Machine-learning estimates, not calculations

crystal & method & remark & interfacial work of separation [J/m2] \\
\hline
ZrH₂(101) (I4/mmm) covered by NdSb(100) (Fm3̄m) & ML-estimated r²SCAN+rVV10 & - & 1.2 \\
Pnna GeAsSe(001) on Cmcm CsCuO(100) & ML-estimated r²SCAN+rVV10 & - & 0.5 \\
ZnAl₂Se₄(100) (I4̄) covered by Ga₂AsP(001) (P4̄m2) [zincblende (100)] & ML-estimated r²SCAN+rVV10 & - & 0.8 \\
V(110) (Im3̄m) covered by LaRh(111) (Cmcm) & ML-estimated r²SCAN+rVV10 & - & 3.2 \\
P3121 Te(10-10) on P-3m1 AgScSe2(10-10) & ML-estimated r²SCAN+rVV10 & - & 0.3 \\
Zr₅Te₄(100) (I4/m) covered by YGe₃(010) (Cmcm) & ML-estimated r²SCAN+rVV10 & - & 0.9 \\
Zr₂N₂S(0001) (P6₃/mmc) covered by Tb(0001) (P6₃/mmc) & ML-estimated r²SCAN+rVV10 & this method failed a lab check: work of separation & 3.1 \\
Sr₄As₂O(001) (I4/mmm) covered by Cr₂AlC(0001) (P6₃/mmc) & ML-estimated r²SCAN+rVV10 & this method failed a lab check: work of separation & 1.5 \\
Al₄CO₄(110) (Cmc2₁) covered by MgWO₄(010) (P2/c) & ML-estimated r²SCAN+rVV10 & - & 1.5 \\
P42/mnm IrO2(100) on P-4m2 HgCdTe2(001) [zincblende (100)] & ML-estimated r²SCAN+rVV10 & this method failed a lab check: work of separation & 0.7 \\
P63/mmc YCuO2(11-20) on I-42d AgAlS2(101) & ML-estimated r²SCAN+rVV10 & - & 1.2 \\
Ag(111) bonded to wurtzite-structured AlN(101̄0) & ML-estimated r²SCAN+rVV10 & this method failed its lab check & 1.5 \\